Estimated by a model fitted to DFT

Ba(110)/tugarinovite-structured MoO2(100) interface
functional: ML-estimated r2SCAN+rVV10
remark: this method has passed no lab check, and failed one on pairs that react
work of separation: 1.9 J/m²

SrO(100) grown on NaH(100)
functional: ML-estimated r2SCAN+rVV10
work of separation: 0.38 J/m²

Fm-3m LaTe(100) on Pm-3m YbIn(100)
functional: ML-estimated r2SCAN+rVV10
work of separation: 1.24 J/m²

MgAu(100) grown on Nb2AlC(0001)
functional: ML-estimated r2SCAN+rVV10
work of separation: 3.41 J/m²

Ce(001)/C40-structured VSi2(11−21) interface
functional: ML-estimated r2SCAN+rVV10
remark: this method has passed no lab check, and failed one on pairs that react
work of separation: 2.96 J/m²

Nb(110) grown on TaS2(0001)
functional: ML-estimated r2SCAN+rVV10
work of separation: 2.9 J/m²

Nb(110) grown on Ge2Sb2Te5(0001)
functional: ML-estimated r2SCAN+rVV10
remark: this method failed a lab check: work of separation
work of separation: 2.27 J/m²

NdCd(100) grown on Ag3Sn(001)
functional: ML-estimated r2SCAN+rVV10
work of separation: 2.17 J/m²